{"formula": "R-3m KLaO2(10-14) on I4mm BaSrTi2O6(100) [perovskite (110)]", "xc": "ML-r²SCAN+rVV10 with HSE06 band edges", "hole barrier from KLaO₂ into BaSrTi₂O₆ [eV]": 0.66}